# Output of a DFT surrogate for possibly hypothetical materials (not first-principles results)

compound; symmetry; system; method; remark; result
scandium zirconium nitride Sc2ZrN3; Immm; (1 1 0) surface plane; ML-r2SCAN+rVV10; -; E_surf 1.81 J m-2
a-SiZrBOxNy (Si:Zr:B = 69:24:7, O:N = 25:75); -; -; ML-r2SCAN+rVV10; a learned potential made the glass; mass density 3.59 g/cm^3
a-Ge56In16Se19Te9; -; -; ML-r2SCAN+rVV10; a learned potential made the glass; formation energy E_f -0.05 eV/atom
amorphous Bi77Y16B7 oxynitride with 48% N; -; -; ML-r2SCAN with HSE06's shift; "a learned potential made the glass; this method failed a lab check"; predicted Tauc gap energy ET 2.15 eV
amorphous Dy0.6Zr0.4O1.7 on GaN; -; -; ML-r2SCAN with hybrid band edges; "a learned potential made the glass; this method failed a lab check; 4f levels left out"; electron injection barrier 1.48 eV
Cd2SbH; I-42d; -; ML-r2SCAN+rVV10; -; κL (avg., isotopically pure, 300 K, r2SCAN-BTE) 2.02 W/mK
MoAgAsS; P-6m2; -; ML-r2SCAN+rVV10; -; bulk elastic modulus 108 GPa
hafnium antimonide HfSb; R-3m; -; ML-DFT (r2SCAN); -; Drude plasma frequency calculated with r2SCAN 2.82 eV
intermetallic NbPdGa2; P4/mmm; (1 1 4) surface plane; ML-DFT (r2SCAN); -; vacuum work function 4.37 eV
AlAsO4(0001) covered by PdHg(101); -; -; ML-r2SCAN+rVV10; this method failed a lab check; interface separation energy 0.81 J m-2
a-Se0.7In0.3; -; -; ML-r2SCAN+rVV10; a learned potential made the glass; modulus of elasticity in tension 27.3 GPa
CdLa2B10O19; C2; Cd migration by the interstitial mechanism, charge: 2, path: the easiest; ML-HSE06 on a learned potential's paths; -; E_mig 0.99 eV
intermetallic MnIn; Cmcm; -; ML-HSE06+D3; -; predicted band gap Eg 0.00 eV
SrCuMn2O5; P21/c; at 300 K; ML-r2SCAN+U; -; lattice contribution to thermal conductivity in the isotopically pure limit 4.9 W/mK
Fd-3m LaRh2(111) on P63/mmc GaS(0001); -; -; ML-r2SCAN+rVV10 with HSE06 band edges; this method failed a lab check; electron barrier height 0.53 eV
amorphous Si47Y42Fe11 oxynitride with 15% N; -; -; ML-r2SCAN+rVV10; a learned potential made the glass; mass density 4.06 g/cm^3
Ba3MnCoO5; R3m; at 300 K; ML-DFT (r2SCAN); -; lattice contribution to thermal conductivity in the isotopically pure limit 2.59 W/mK
Al2Mo3O12; Pbcn; interstitial H; ML-r2SCAN with HSE06 band edges; further charges may be stable; acceptor ionization energy (0/-) 5.05 eV
scandium germanide ScGe3; Cmcm; -; ML-r2SCAN, quasi-harmonic to first order; -; mean linear thermal expansion coefficient at 300 K from r2SCAN 14.4 10⁻⁶/K
PtSi/In2AsP(001); -; -; ML-DFT (r2SCAN); -; specific interface energy γi 0.66 J m-2
Na4CS3; Cmmm; -; ML-DFT (r2SCAN); -; bulk elastic modulus 27.2 GPa
V2Ag2N2O11; P-1; -; ML-r2SCAN+rVV10; -; bulk elastic modulus 41.3 GPa
amorphous Ga32Zr28La24Nb16 oxide; -; -; ML-r2SCAN+rVV10; a learned potential made the glass; formation energy E_f -3.11 eV/atom
crystalline NbAlN2 on top of a-SiO2; -; -; ML-DFT (r2SCAN); a learned potential made the glass; W_sep (unrelaxed) 1.80 J m-2
mercury magnesium aluminum telluride Hg4MgAl2Te8; I-4m2; -; ML-r2SCAN+rVV10; -; shear modulus of elasticity 15.0 GPa
Ho2Ru12As7; P-6; -; ML-DFT (r2SCAN); -; Drude plasma energy ħΩ_p 1.79 eV
DySnO3Cl; C2/m; -; ML-r2SCAN and r2SCAN+rVV10; -; ε(0) 10.6
MgSe(100) covered by Ta2GaC(0001), lattice match 2; -; -; ML-r2SCAN+rVV10; this method failed a lab check; interface separation energy 1.67 J m-2
zinc silicide Zn8Si; I4/mmm; paired Zn-on-Si and Si-on-Zn antisites, charge: 0; ML-DFT (r2SCAN); -; defect formation energy E_form of a closely spaced antisite pair -0.04 eV
junction between β-(AlxGa1−x)2O3 (x = 0.125) and β-YGaO3 on a (010) β-Al1.5Ga0.5O3 substrate; -; -; an ML model of a dielectric-dependent hybrid + SOC; this method failed a lab check; valence band step from β-YGaO3 to β-Al0.25Ga1.75O3 -0.03 eV
F-43m AlSb(110) on I4/mcm Ba3SiO5(001); -; -; ML-r2SCAN+rVV10 with HSE06 band edges; -; valence band step from Ba3SiO5 to AlSb 1.25 eV
junction between AlxGa1−xAs (x = 0.8125) and In0.0625Al0.375Ga0.5625P on a (110) In0.125Al0.875As substrate; -; -; ML-HSE06 + SOC; this method failed a lab check; valence band step from In0.0625Al0.375Ga0.5625P to Al0.8125Ga0.1875As 0.06 eV